About these data: all values are estimated by a machine-learned model of the named method and are neither calculated nor measured. Some random noise has been added.

What does surrogate r2SCAN+rVV10 give for the relaxed work of adhesion of a film of Ru (0001) on Ti-ended PbTiO₃ (100) with 5.4e14 atoms/cm² of B at the interface (remark: this method failed a lab check: a work of adhesion's change between two substrates)? about 2.60 J/m^2.
As for P at a site normally held by Si in the interfacial region of NbAu₂/Si (111) (remark: an idealized interface), the segregation energy per dopant atom with surrogate r2SCAN comes out at about -0.53 eV.
The table lists the surrogate r2SCAN+rVV10 relaxed work of separation (impurity left on the energetically preferred surface) for a layer of In (101) on a substrate of Ni₂Si (210) with 1.25 ML of N sandwiched between them (remark: this method has passed no lab check, and failed one on pairs that react) as about 1.0 J/m^2.
The surrogate HSE06 result for the Eb (energy released on pairing) for neutral pair from neutral constituents of a pair made of a Na-for-B substitution and an O interstitial in h-BN is 1.5 eV.
Surrogate HSE06 predicts the binding energy of the complex (neutral defects, energy cost of separating the pair) for the Zrᵢ-Re_Sr complex in tetragonal SrTiO₃ to be about 4.9 eV.
Turning to the vacancy-dopant cluster Se2Te2V in diamond-cubic Ge, the surrogate HSE06 total binding energy (energy released on assembling the neutral cluster from isolated neutral defects) amounts to about 9.1 eV.
Based on surrogate HSE06, the binding energy of the complex (positive if bound) for neutral defects for the (Ni_Hf–W_i) defect complex in monoclinic HfO2 is estimated at about 8.5 eV.
The surrogate HSE06 value of the E$_{b}$ (energy cost of separating the pair) for neutral defects for a pair made of an Ag atom occupying a Sr lattice site and interstitial Zn in tetragonal SrTiO$_{3}$ (I4/mcm) is 4.0 eV.
With surrogate r2SCAN+rVV10, the separation energy per unit area (after relaxation, impurity kept on the side that minimizes the energy) for V-ended SrVO₃ (001) coated with V (110), with Al impurities at 5.1e14 cm⁻² at the boundary (remark: this method has passed no lab check, and failed one on pairs that react) is 2.52 J/m^2.
According to surrogate r2SCAN, the segregation energy per atom (most stable interface position minus a position inside the semiconductor) for the NiZn/Si (100) interface with an interstitial F atom (remark: an idealized interface) equals -1.7 eV.
With the surrogate r2SCAN functional, the relaxed work of separation (impurity left on the energetically preferred surface) for a layer of RuAl (110) on a substrate of CaF₂ (110) with F at a coverage of 0.25 ML sandwiched between them (remark: not checked against measurements) works out to about 0.71 J/m^2.
The relaxed work of separation (cost per unit area of detaching the film, with the impurity on the more favourable face) for Mo (110) deposited over 9.0 N atoms per square nanometre on rutile-type SiO₂ (100) (remark: this method failed a lab check: a work of adhesion's change between two substrates), according to surrogate r2SCAN+rVV10, is 0.8 J/m^2.
For the capture energy (drop in energy on adding one neutral interstitial to the neutral cluster) for an interstitial Li atom attached to a dopant-vacancy complex of composition Mg2V in Si-I, the surrogate HSE06 value is 1.10 eV.
